formula & space group & functional & refractive index at 589 nm (across c) \\
\hline
RhLi$_{2}$IO$_{6}$ & R-3 & ML-r²SCAN shifted to the HSE06 gap & 2.3 \\